Estimates, from a fitted model

ML-estimated band gap [eV]
GdCl2.97S0.03 = 5.45
zinc mercury telluride (Zn0.93Hg0.07Te) = 1.88
neodymium zinc oxide (Nd6ZnO10) = 4.73
P42/mnm Sn0.7Ge0.3S2 = 2.51
Cmcm RbKZrSe3 = 1.81
lead tin oxide (Pb0.51Sn2.49O4) = 2.23
FePHO3 = 3.22
magnesium zinc nitride (Mg2ZnN2) = 2.06